# Properties predicted by machine learning for known or invented materials (not first-principles results)

crystal & symmetry & functional & width of hyperbolic range [eV] \\
\hline
Al$_3$Ru$_8$Y$_3$ & C2/m & ML-DFT (r2SCAN) & 0.00 \\
Cu$_7$Co$_{14}$Fe$_7$Th$_4$C$_5$ & P4/nmm & ML-DFT (r2SCAN) & 0.00 \\